At the ML-r²SCAN level, a film of Ni3Ti on a-SiO2 (remark: a learned potential made the glass; this method failed a lab check) shows an effective work function of 4.2 eV.

According to ML-r²SCAN, a film of LaIn on a-ZrO2, interfacial oxygen 7 nm⁻² (remark: a learned potential made the glass; this method failed a lab check) has an effective work function of 3.6 eV.

According to ML-r²SCAN, a film of largely disordered Cd3Al on a-ZrO2 (remark: a learned potential made the glass; this method failed a lab check) has an effective work function of 3.7 eV.

According to ML-r²SCAN, a film of largely disordered BeRh on a-ZrO2, interfacial oxygen 2 nm⁻² (remark: a learned potential made the glass; this method failed a lab check) has an effective work function of 4.2 eV.

According to ML-r²SCAN, a film of largely disordered Pt3Zr on a-ZrO2, interfacial oxygen 7 nm⁻² (remark: a learned potential made the glass; this method failed a lab check) has an effective work function of 5.0 eV.

According to ML-r²SCAN, a film of Ga3Ti on a-HfSiO4 (remark: a learned potential made the glass; this method failed a lab check) has an effective work function of 4.3 eV.

At the ML-r²SCAN level, Ta3Ni on amorphous HfO2 (remark: a learned potential made the glass; this method failed a lab check) shows an effective work function of 3.8 eV.

According to ML-r²SCAN, NbW on amorphous ZrO2 with 7 O/nm² between them (remark: a learned potential made the glass; this method failed a lab check) has an effective work function of 4.2 eV.